Machine-learning estimates, not calculations

tetragonal SrTiO3 (I4/mcm), Si-for-O substitution neighboring a Fe-for-Ti substitution
functional: surrogate HSE06
remark: shallow levels aren't counted
transition level ε(6+/7+) measured from the VBM: 0.38 eV

monoclinic HfO2, Sr-for-Hf substitution neighboring an Al-for-Hf substitution
functional: ML-estimated HSE06
remark: shallow levels aren't counted
transition level ε(−/0) measured from the VBM: 0.8 eV

ordered Hf0.5Zr0.5O2 (Pc), Na-for-Zr substitution neighboring a Li-for-Hf substitution, ordered alloy
functional: ML-estimated HSE06
remark: shallow levels aren't counted
transition level ε(6−/4−) measured from the VBM: 2.39 eV

α-Al2O3 (R-3c), B-for-Al substitution neighboring an As-for-Al substitution
functional: surrogate HSE06
remark: shallow levels aren't counted
transition level ε(0/2+) measured from the VBM: 3.8 eV

4H-SiC, interstitial N atom neighboring a Cl-for-C substitution
functional: estimated HSE06
remark: shallow levels aren't counted
transition level ε(2−/−) measured from the VBM: 3.13 eV

low quartz (SiO2), interstitial H atom neighboring a Ga-for-Si substitution
functional: ML-estimated HSE06
remark: shallow levels aren't counted
transition level ε(2−/0) measured from the VBM: 6.44 eV

InGaZnO4 (P2/m), O monovacancy neighboring a Ba-for-Ga substitution, ordered alloy
functional: ML-predicted HSE06
remark: shallow levels aren't counted
transition level ε(+/2+) measured from the VBM: 0.52 eV

bixbyite In2O3, interstitial C atom neighboring a C-for-In substitution
functional: ML-predicted HSE06
remark: shallow levels aren't counted
transition level ε(0/+) measured from the VBM: 2.54 eV

wurtzite ZnO (P63mc), interstitial Mn atom neighboring an interstitial Co atom
functional: ML-predicted HSE06
remark: shallow levels aren't counted
transition level ε(0/+) measured from the VBM: 2.38 eV

β-Si3N4, interstitial O atom neighboring a Re-for-Si substitution
functional: ML-predicted HSE06
remark: shallow levels aren't counted
transition level ε(2−/−) measured from the VBM: 4.3 eV

wurtzite AlN, interstitial C atom neighboring a Ga-for-Al substitution
functional: estimated HSE06
remark: shallow levels aren't counted
transition level ε(−/0) measured from the VBM: 3.63 eV

cubic Sc2O3 (Ia-3), O monovacancy neighboring a Fe-for-Sc substitution
functional: ML-HSE06
remark: shallow levels aren't counted
transition level ε(0/+) measured from the VBM: 3.86 eV

m-ZrO2, Nb-for-Zr substitution neighboring a Mn-for-Zr substitution
functional: surrogate HSE06
remark: shallow levels aren't counted
transition level ε(−/0) measured from the VBM: 2.6 eV

cubic BAs (F-43m), O on As's site next to a vacancy of As
functional: estimated HSE06
remark: shallow levels aren't counted
transition level ε(+/2+) measured from the VBM: 0.07 eV

zinc blende CdTe (F-43m), interstitial N atom neighboring a Te monovacancy
functional: surrogate HSE06
remark: shallow levels aren't counted
transition level ε(−/+) measured from the VBM: 1.31 eV

wurtzite BeO (P63mc), Na on Be's site next to P on Be's site
functional: ML-estimated HSE06
remark: shallow levels aren't counted
transition level ε(4−/2−) measured from the VBM: 8.85 eV

h-BN, interstitial Ni atom neighboring a Nb-for-B substitution
functional: estimated HSE06
remark: shallow levels aren't counted
transition level ε(2−/−) measured from the VBM: 5.32 eV

diamond cubic Si (Fd-3m), La on Si's site next to Sb on Si's site
functional: ML-HSE06
remark: shallow levels aren't counted
transition level ε(+/2+) measured from the VBM: 0.24 eV

zinc blende InP (F-43m), Te-for-P substitution neighboring a Ga-for-P substitution
functional: estimated HSE06
remark: shallow levels aren't counted
transition level ε(0/+) measured from the VBM: 0.62 eV

diamond (C), interstitial F atom neighboring a substitutional Be dopant
functional: ML-predicted HSE06
remark: shallow levels aren't counted
transition level ε(3−/2−) measured from the VBM: 4.47 eV

hexagonal La2O3, interstitial Cr atom neighboring a Cl-for-O substitution
functional: estimated HSE06
remark: shallow levels aren't counted
transition level ε(0/+) measured from the VBM: 4.56 eV

cubic Y2O3, interstitial O neighboring a P-for-O substitution
functional: ML-HSE06
remark: shallow levels aren't counted
transition level ε(−/+) measured from the VBM: 3.33 eV

wurtzite GaN (P63mc), Zr-for-Ga substitution neighboring a F-for-N substitution
functional: ML-predicted HSE06
remark: shallow levels aren't counted
transition level ε(+/3+) measured from the VBM: 1.89 eV

anatase TiO2 (I41/amd), C on Ti's site next to Y on Ti's site
functional: ML-estimated HSE06
remark: shallow levels aren't counted
transition level ε(0/+) measured from the VBM: 1.07 eV

MgO (Fm-3m), B on Mg's site next to Zn on Mg's site
functional: surrogate HSE06
remark: shallow levels aren't counted
transition level ε(−/0) measured from the VBM: 5.94 eV

HfSiO4 (I41/amd), O monovacancy neighboring an Al-for-Hf substitution
functional: estimated HSE06
remark: shallow levels aren't counted
transition level ε(3−/−) measured from the VBM: 6.77 eV